Surrogate-model predictions for possibly hypothetical materials:

ML-r2SCAN+rVV10 run on two-layer NiI2 (remark: this method failed a lab check) finished: separation work = 0.228 J/m2